# Predictions of a model fitted to DFT for materials that may not exist (not first-principles results)

crystal; space group; case; method; remark; result
AlC2O4·3H2O; #54; -; ML-HSE06; -; estimated bandgap energy 5.41 eV
CuInSiS4; I-4; Ni on Cu's site, in the growth that favours it most; ML-r2SCAN with HSE06 band edges; further charges may be stable; ΔH_f (E_F = E_VBM + E_g/2) 0.44 eV
LaPd3/GaP(110) metal-semiconductor junction; -; -; ML-r2SCAN with HSE06 band edges; this method failed a lab check; electron Schottky barrier 1.32 eV
La2Ni4Ga3Al; P-4m2; -; ML-r2SCAN; -; rigidity modulus 23.3 GPa